Throughout this document, values are a machine-learned model's estimates of what the named functional would produce, not calculations or measurements. Some random noise has been added.

For a system consisting of SiGe, ordered as zinc blende (the real alloy is random) with substitutional W on the Ge site sitting right next to W occupying one Ge site, the ML-HSE06 pair binding strength (energy by which the neutral pair lies below its separate neutral constituents) is about 0.74 eV.
The value we adopt for the ML-HSE06 total vacancy-dopant binding energy of the vacancy-dopant cluster Zn3PV in Ge (remark: all defects neutral) is 4.3 eV.
Turning to a single Se atom replacing Si paired with the Ni interstitial at nearest-neighbour distance in SiGe, the ML-HSE06 neutral-state binding energy amounts to 0.2 eV.
[ML-HSE06] The cumulative binding energy for a complex of one vacancy and two Mg and two Sn on adjoining lattice sites in Si (Fd-3m) (remark: all defects neutral) is 5.2 eV.
For reference, the ML-HSE06 defect binding energy (pair and separate parts all uncharged, positive means bound) for C at a site normally held by Si paired with a single Zr atom replacing Ge at nearest-neighbour distance in SiGe (F-43m) is 1.58 eV.
System: an extra Cr atom between lattice sites as a nearest neighbour of a substitutional C atom in silicon; functional: ML-HSE06; binding energy (drop in energy from two distant neutral defects to one neutral pair): 0.3 eV.
With the ML-HSE06 functional, the pair binding energy (energy of the isolated neutral defects minus that of the neutral pair) for Ge containing Sb substituting for Ge and interstitial Ti as nearest neighbours works out to about 0.4 eV.
Using ML-HSE06, we find that the attachment energy (one extra neutral interstitial joining a neutral cluster, positive if bound) for the SbV cluster in germanium after capturing an extra Pd atom between lattice sites is 2.7 eV.
Note that the ML-HSE06 binding energy of the added interstitial for a single P2V defect in silicon with a single Al interstitial attached (remark: all defects neutral) is 5.8 eV.
In this work, the pair dissociation energy (energy needed to split the neutral pair into isolated neutral defects) for the Zr_i defect in the first coordination shell of Br substituting for Ge in SiGe (F-43m) at the ML-HSE06 level is 2.30 eV.
The ML-HSE06 result for the pairwise binding energy of substitutional Pt on the Si site next to Li at an interstitial site in SiGe (F-43m) (remark: all defects neutral) is about 1.45 eV.
Based on ML-HSE06, the neutral-pair binding energy for As on the Ge sublattice next to the Ge monovacancy in SiGe, ordered as zinc blende (the real alloy is random) is estimated at 1.6 eV.
System: Hf at an interstitial site held at the vacancy-dopant cluster As3V in Si (Fd-3m); functional: ML-HSE06; capture energy (drop in energy on adding one neutral interstitial to the neutral cluster): 2.5 eV.
